Approximate values: calculated results with some random noise added.

Next is Ga in place of Ge or Si at the interface of Si on Si0.75Ge0.25(001) (1.66×10¹⁴ per cm²) (remark: the alloy is an ordered stand-in), where approximate r²SCAN puts the energy at the Si site in the sixth atomic layer of Si$_{0.75}$Ge$_{0.25}$ relative to the main interface site at about 0.1 eV.
In this work, the energy change on moving the dopant from the main interface site to the Ge lattice site in the seventh atomic layer on the Ge side for bismuth occupying the germanium site at the interface of GaAs grown on (001)-oriented germanium (1.55×10¹⁴ per cm²) at the approximate r²SCAN level is 0.07 eV.
Checked the approximate HSE06 energy of the substitutional solute deep inside the Si region, relative to the primary interface site for the Ge/Si(110) heterostructure with an interfacial Ge or Si atom replaced by Se (1.59×10¹⁴ per cm²) and got about 0.2 eV.
Approximate r²SCAN dopant energy on the As sublattice deep inside GaAs, relative to the primary interface site for carbon occupying the arsenic site at the boundary between the AlAs layer and the underlying GaAs(001) (1.56×10¹⁴ per cm²): about 0.43 eV.
For Cd in place of Ga or In at the interface of In0.25Ga0.75As on GaAs(001) (1.56×10¹⁴ per cm²), the approximate r²SCAN energy for Ga-site substitution in the second In$_{0.25}$Ga$_{0.75}$As atomic layer with respect to the main interfacial site is about 0.01 eV.
Going by approximate r²SCAN, the dopant energy on the N sublattice deep inside AlN, relative to the primary interface site for arsenic occupying the nitrogen site at the boundary between the AlN layer and the underlying GaN(0001) (2.85×10¹⁴ per cm²) should be 1.6 eV.
Question: For C_Ge or C_Si at the interface between Si and the Si$_{0.75}$Ge$_{0.25}$(001) substrate (1.66×10¹⁴ per cm²) (remark: the alloy is an ordered stand-in), what is the energy difference (Si site in the 3rd atomic plane of Si$_{0.75}$Ge$_{0.25}$ minus main interface site) in approximate r²SCAN? Answer: 0.03 eV.
The approximate r²SCAN data give the energy difference (Ge site in the 3rd atomic plane of Si$_{0.75}$Ge$_{0.25}$ minus main interface site) for Ga_Ge or Ga_Si at the interface between Si and the Si$_{0.75}$Ge$_{0.25}$(001) substrate (1.66×10¹⁴ per cm²) (remark: the alloy is an ordered stand-in) as about 0.04 eV.
In the approximate r²SCAN description of the Cd-on-Al or Cd-on-Ga substitutional defect at the interface of AlN on (0001) GaN (2.85×10¹⁴ per cm²), the dopant energy on the Al sublattice deep inside AlN, relative to the primary interface site is about 0.15 eV.
Based on approximate r²SCAN, the energy of the substitutional solute deep inside the Ge region, relative to the primary interface site for Sn_Ge or Sn_Si at the Ge/Si$_{0.25}$Ge$_{0.75}$(001) heterointerface (1.59×10¹⁴ per cm²) (remark: the alloy is an ordered stand-in) is estimated at about -0.01 eV.
